Machine-learning estimates, not calculations

| compound | method | remark | interfacial work of separation [J/m²] |
|---|---|---|---|
| trigonal silica(10-11)/cubic rubidium selenide (110) junction | estimated r2SCAN+rVV10 | - | 1.24 |
| monoclinic bismuth diselenide (10-1)/cubic germanium(111) junction | estimated r2SCAN+rVV10 | - | 1.53 |
| interface between strontium(111) and aluminum nitride (11−20) (wurtzite type) | estimated r2SCAN+rVV10 | this method failed its lab check | 1.39 |
| cubic SrHg(110)/cubic TiRe(110) junction | estimated r2SCAN+rVV10 | - | 2.42 |